strontium(001) coating on anti-anatase-structured dimolybdenum nitride (101)
functional: ML-r2SCAN+rVV10
remark: this method failed a lab check
ideal work of separation (W_sep): 1.87 J/m2

thallium(0001) coating on K2NiF4-structured strontium orthotitanate (001)
functional: ML-r2SCAN+rVV10
remark: this method failed a lab check
ideal work of separation (W_sep): 0.56 J/m2

Sc(0001) on Mo2N(001) (anti-anatase structure)
functional: ML-r2SCAN+rVV10
remark: this method failed a lab check
ideal work of separation (W_sep): 3.93 J/m2

lead(001) coating on Ca-terminated orthorhombic perovskite-structured calcium zirconate (010)
functional: ML-r2SCAN+rVV10
remark: this method failed a lab check
ideal work of separation (W_sep): 0.52 J/m2

scandium trialuminide (111) coating on anti-rutile-structured dititanium nitride (101)
functional: ML-r2SCAN+rVV10
remark: this method failed a lab check
ideal work of separation (W_sep): 2.66 J/m2

Pt₃Sn(111) coating on Y-terminated aluminium diboride-structured yttrium diboride (0001)
functional: ML-r2SCAN+rVV10
remark: this method failed a lab check
ideal work of separation (W_sep): 4.09 J/m2

AgMg(110) coating on β-NaFeO2-structured magnesium silicon nitride (010)
functional: ML-r2SCAN+rVV10
remark: this method failed a lab check
ideal work of separation (W_sep): 1.38 J/m2

magnesium(0001) coating on delafossite-structured PdCoO₂(011̄2)
functional: ML-r2SCAN+rVV10
remark: this method failed a lab check
ideal work of separation (W_sep): 2.80 J/m2

Pd(001) on W2B(101) (CuAl2 structure)
functional: ML-r2SCAN+rVV10
remark: this method failed a lab check
ideal work of separation (W_sep): 5.04 J/m2

CuZn(110) on B-ended TaB2(0001) (aluminium diboride structure)
functional: ML-r2SCAN+rVV10
remark: this method failed a lab check
ideal work of separation (W_sep): 2.76 J/m2

iridium(001) coating on orthorhombic perovskite-structured sodium tantalate (120)
functional: ML-r2SCAN+rVV10
remark: this method failed a lab check
ideal work of separation (W_sep): 1.32 J/m2

titanium(0001) coating on X2 oxyorthosilicate-structured yttrium orthosilicate (001)
functional: ML-r2SCAN+rVV10
remark: this method failed a lab check
ideal work of separation (W_sep): 1.87 J/m2

niobium(110) coating on α-MoB-structured tungsten monoboride (110)
functional: ML-r2SCAN+rVV10
remark: this method failed a lab check
ideal work of separation (W_sep): 4.61 J/m2

thallium(0001) coating on rock salt-structured lithium chloride (110)
functional: ML-r2SCAN+rVV10
remark: this method failed a lab check
ideal work of separation (W_sep): 0.28 J/m2

aluminum(111) coating on Zr-terminated orthorhombic perovskite-structured strontium zirconate (101)
functional: ML-r2SCAN+rVV10
remark: this method failed a lab check
ideal work of separation (W_sep): 1.21 J/m2

palladium(111) coating on rock salt-structured sodium fluoride (001)
functional: ML-r2SCAN+rVV10
remark: this method failed a lab check
ideal work of separation (W_sep): 0.49 J/m2

strontium(111) coating on CrB-structured tantalum monoboride (111)
functional: ML-r2SCAN+rVV10
remark: this method failed a lab check
ideal work of separation (W_sep): 2.01 J/m2

gallium(010) coating on orthorhombic perovskite-structured lanthanum indate (001)
functional: ML-r2SCAN+rVV10
remark: this method failed a lab check
ideal work of separation (W_sep): 1.43 J/m2

copper(111) coating on Ti-terminated 211 MAX-structured Ti₂AlC(0001)
functional: ML-r2SCAN+rVV10
remark: this method failed a lab check
ideal work of separation (W_sep): 4.30 J/m2

nickel monoaluminide (110) coating on rhenium diboride-structured rhenium diboride (101̄0)
functional: ML-r2SCAN+rVV10
remark: this method failed a lab check
ideal work of separation (W_sep): 4.00 J/m2

gold(111) coating on Al-terminated 211 MAX-structured Ti₂AlC(0001)
functional: ML-r2SCAN+rVV10
remark: this method failed a lab check
ideal work of separation (W_sep): 2.97 J/m2

platinum(001) coating on fluorite-structured calcium fluoride (111)
functional: ML-r2SCAN+rVV10
remark: this method failed a lab check
ideal work of separation (W_sep): 0.51 J/m2

Pt(111) on Bi2O3(−101) (bismite structure)
functional: ML-r2SCAN+rVV10
remark: this method failed a lab check
ideal work of separation (W_sep): 1.10 J/m2

silver(001) coating on La-terminated X1 oxyorthosilicate-structured lanthanum oxyorthosilicate (010)
functional: ML-r2SCAN+rVV10
remark: this method failed a lab check
ideal work of separation (W_sep): 0.71 J/m2